# Machine-learning estimates for known or invented materials

When the Mg-Rh compound Mg5Rh3 (#67) is calculated with ML-DFT-r2SCAN, the intraband plasma frequency is 4.17 eV.

We ran ML-DFT-r2SCAN on nickel chromium telluride (NiCr4Te4) (#215) and found that its intraband plasma frequency is 1.72 eV.

We ran ML-DFT-r2SCAN on Rh8Pt3Ru6Bi2Sc12 (#38) and found that its intraband plasma frequency is 3.30 eV.

When manganese niobium rhenium germanide (Mn18Nb2Re3Ge30) (#191) is calculated with ML-DFT-r2SCAN, the intraband plasma frequency is 1.91 eV.

We ran ML-DFT-r2SCAN on the Hf-Cu-Mn compound HfCuMn (#62) and found that its intraband plasma frequency is 2.25 eV.

We ran ML-DFT-r2SCAN on the Fe-Pt-In compound FePtIn (#194) and found that its intraband plasma frequency is 5.14 eV.

When the Ba-Ni-Sn compound BaNi3Sn2 (#194) is calculated with ML-DFT-r2SCAN, the intraband plasma frequency is 4.17 eV.

When Cu3GeSe2As2 (C2) is calculated with ML-DFT-r2SCAN, the intraband plasma frequency is 3.64 eV.

We ran ML-DFT-r2SCAN on the Y-Sc-Zn compound YScZn2 (#123) and found that its intraband plasma frequency is 4.08 eV.

We ran ML-DFT-r2SCAN on ytterbium platinum phosphide (YbPt2P2) (#139) and found that its intraband plasma frequency is 3.72 eV.

When the Sc-Mg-In compound ScMgIn2 (#63) is calculated with ML-DFT-r2SCAN, the intraband plasma frequency is 4.11 eV.

When titanium vanadium silicide (Ti2VSi2) (#71) is calculated with ML-DFT-r2SCAN, the intraband plasma frequency is 3.07 eV.